Ir(001) on MoC(10−11) (tungsten carbide structure) by ML-r2SCAN+rVV10 (remark: this method failed a lab check) → wetting angle 60 °